Machine-learned estimates follow: all values approximate what the named method would give, and none is a calculation or measurement. Some random noise has been added.

The ML-estimated HSE06 result for the association energy (neutral defects, isolated defects minus complex) of a substitutional Au impurity next to Fe in an interstitial position in Ge is 1.4 eV.
[ML-estimated r2SCAN] The best-site segregation energy for an interface between NbAl3 and Si(100) containing an interstitial Zr atom (remark: an idealized interface) is -1.9 eV.
Property: dopant segregation energy (positive if the dopant prefers the semiconductor interior to every interface site); system: an interface between Lu0.8Ti0.2O1.6 and Si(100) containing interstitial Fe (remark: an idealized interface; a learned potential made the glass); ML-estimated r2SCAN value: -0.5 eV.
Here the pairing energy (energy released on pairing) for neutral defects for a chromium interstitial adjacent to a scandium interstitial in rutile titanium dioxide is given by ML-estimated HSE06 as -0.10 eV.
According to ML-estimated r2SCAN+rVV10, the relaxed separation work (lower of the values for leaving the impurity on the film or on the substrate) for the interface between Sn(100) and C54-structured TiSi2(001) containing Cl at a dose of 6.8e14 cm^-2 (remark: this method has passed no lab check, and failed one on pairs that react) equals 0.4 J/m2.
For the cluster binding energy (isolated neutral vacancy and dopants minus the neutral cluster) for the dopant-decorated vacancy Be2V in Ge (germanium), the ML-estimated HSE06 value is about 1.5 eV.
Turning to Sb on the Ge sublattice at the plane of contact between Y3Si5 and Ge(111) (remark: an idealized interface), the ML-estimated r2SCAN segregation energy amounts to -0.9 eV.
Within ML-estimated r2SCAN, the relaxed interfacial work of separation for the Bi(0001)/Mo-terminated SrMoO3(001) interface after the addition of 6.4 atoms/nm² of Cl (remark: not checked against measurements) comes to about 0.4 J/m2.
The value we adopt for the ML-estimated HSE06 binding energy (positive if they attract) (between neutral defects) of interstitial C next to interstitial Mn in HfO2 (Pca21) is 4.3 eV.
With the ML-estimated r2SCAN functional, the relaxed separation energy per unit area for an overlayer of Zn(0001) on rutile-structured SiO2(100) with C impurities at 1.1e15 cm⁻² at the buried interface (remark: not checked against measurements) works out to 0.0 J/m2.
Modelling the dopant-decorated vacancy SnP3V in diamond-cubic Ge (Fd-3m) (remark: all defects neutral) with ML-estimated HSE06, one finds that the total binding energy is 4.5 eV.
In the case of LaB6(111) covered first with 1.58 ML of Mn and then with Pb(001) (remark: this method has passed no lab check, and failed one on pairs that react), the relaxed interfacial work of separation from ML-estimated r2SCAN+rVV10 is 2.52 J/m2.
We consider the nearest-neighbour pair of one Nb atom in place of a host Mo atom and a single Se vacancy in MoSe2 monolayer, for which the ML-estimated HSE06 pair stabilization energy (energy saved by combining two neutral defects into a neutral complex) is 1.5 eV.
The predicted binding energy (positive if they attract) (between neutral defects) for the S-As pair (S_i–As_O) in cubic scandium oxide, using ML-estimated HSE06, is 1.7 eV.
With ML-estimated HSE06, the incremental interstitial binding energy for interstitial Ru attached to a vacancy with four Mg on neighbouring lattice sites in diamond-cubic germanium (Fd-3m, cubic) (remark: all defects neutral) is about 2.4 eV.
